CuS on Ge(110) by ML-r2SCAN with HSE06 band edges (remark: this method failed a lab check) → n-SBH 0.5 eV
N-terminated diamond(001) covered by NiP by ML-r2SCAN with HSE06 band edges (remark: this method failed a lab check) → n-SBH 3.1 eV
InAs(001) covered by TaCr₂ by ML-r2SCAN with HSE06 band edges (remark: this method failed a lab check) → n-SBH -0.3 eV
GaAs(001) covered by CaAu₅ by ML-r2SCAN with HSE06 band edges (remark: this method failed a lab check) → n-SBH 0.5 eV
Si(110) covered by YSb by ML-r2SCAN with HSE06 band edges (remark: this method failed a lab check) → n-SBH 0.6 eV
TiNi2Ga on Ge(001) by ML-r2SCAN with HSE06 band edges (remark: this method failed a lab check) → n-SBH 0.4 eV
ScRh3 on N-terminated diamond(111) by ML-r2SCAN with HSE06 band edges (remark: this method failed a lab check) → n-SBH 1.5 eV
Si(110) covered by PtTe, with Au segregated at the interface by ML-r2SCAN with HSE06 band edges (remark: this method failed a lab check) → n-SBH 0.7 eV
AlSb(001) covered by Sc₃In by ML-r2SCAN with HSE06 band edges (remark: this method failed a lab check) → n-SBH 0.7 eV
SiGe(110) covered by PdTe by ML-r2SCAN with HSE06 band edges (remark: this method failed a lab check) → n-SBH 0.8 eV
ZnO(0001) covered by NbSn₂ by ML-r2SCAN with HSE06 band edges (remark: this method failed a lab check) → n-SBH -0.7 eV
Si(111) covered by NbB₂, with B segregated at the interface by ML-r2SCAN with HSE06 band edges (remark: this method failed a lab check) → n-SBH 0.6 eV
Yb on 3C-SiC(110) by ML-r2SCAN with HSE06 band edges (remark: this method failed a lab check) → n-SBH 0.7 eV
V3Ir on GaAs(001) by ML-r2SCAN with HSE06 band edges (remark: this method failed a lab check) → n-SBH 0.7 eV
4H-SiC(0001) covered by GdSi by ML-r2SCAN with HSE06 band edges (remark: this method failed a lab check; 4f levels left out) → n-SBH 1.0 eV
SiGe(001) covered by PdAs₂ by ML-r2SCAN with HSE06 band edges (remark: this method failed a lab check) → n-SBH 0.8 eV
Ni2Si on ZnO(0001) by ML-r2SCAN with HSE06 band edges (remark: this method failed a lab check) → n-SBH -0.7 eV
InAlP₂(001) covered by NiAl by ML-r2SCAN with HSE06 band edges (remark: this method failed a lab check) → n-SBH 1.1 eV
ZnS(001) covered by Ti₃Ga by ML-r2SCAN with HSE06 band edges (remark: this method failed a lab check) → n-SBH 1.0 eV
Si(001) covered by LuB₂, with B segregated at the interface by ML-r2SCAN with HSE06 band edges (remark: this method failed a lab check) → n-SBH 0.3 eV
InAlP₂(001) covered by V₃Pd by ML-r2SCAN with HSE06 band edges (remark: this method failed a lab check) → n-SBH 1.0 eV
CdS(0001) covered by ScNi₂Ga by ML-r2SCAN with HSE06 band edges (remark: this method failed a lab check) → n-SBH -0.4 eV
Ge(001) covered by FeGe by ML-r2SCAN with HSE06 band edges (remark: this method failed a lab check) → n-SBH 0.6 eV
GaSb(001) covered by ZrAl₃ by ML-r2SCAN with HSE06 band edges (remark: this method failed a lab check) → n-SBH 0.3 eV
GaN(0001) covered by HfNi₂Ga by ML-r2SCAN with HSE06 band edges (remark: this method failed a lab check) → n-SBH 0.6 eV
diamond(001) covered by ZrNi by ML-r2SCAN with HSE06 band edges (remark: this method failed a lab check) → n-SBH 4.1 eV
SiGe(001) covered by MgAu by ML-r2SCAN with HSE06 band edges (remark: this method failed a lab check) → n-SBH 0.7 eV
Ge(001) covered by Nb₃Te by ML-r2SCAN with HSE06 band edges (remark: this method failed a lab check) → n-SBH 0.6 eV
AlP(110) covered by ZrPt₃ by ML-r2SCAN with HSE06 band edges (remark: this method failed a lab check) → n-SBH 0.8 eV
O-terminated diamond(001) covered by TiIr₃ by ML-r2SCAN with HSE06 band edges (remark: this method failed a lab check) → n-SBH 3.3 eV
GaN(0001) covered by WRh₃ by ML-r2SCAN with HSE06 band edges (remark: this method failed a lab check) → n-SBH 1.6 eV
Si(110) covered by Er₅Si₃, with Er segregated at the interface by ML-r2SCAN with HSE06 band edges (remark: this method failed a lab check; 4f levels left out) → n-SBH 0.3 eV